AgLaSrS₃ in Cmcm, No. 63 by ML-r²SCAN+rVV10 → predicted least direct gap slope with log volume 0.07 eV
NbBe₂N₃ in Cmc2₁, No. 36 by ML-r2SCAN meta-GGA → predicted least direct gap slope with log volume 1.56 eV
CsGe in R3c by ML-r²SCAN+rVV10 → predicted least direct gap slope with log volume -1.14 eV
SrCuZnP₂O₈ in P-1, No. 2 by ML-r2SCAN meta-GGA → predicted least direct gap slope with log volume 0.07 eV
C5H5ON3 in P-1 by ML-r²SCAN+rVV10 → predicted least direct gap slope with log volume 1.48 eV
TeO3 in R3m by ML-r2SCAN meta-GGA → predicted least direct gap slope with log volume -7.00 eV
CaSe₂O₉ in Pna2₁, No. 33 by ML-r2SCAN meta-GGA → predicted least direct gap slope with log volume -0.23 eV
Ta₂CrO₆ in C2/m, No. 12 by ML-r²SCAN+U → predicted least direct gap slope with log volume 5.72 eV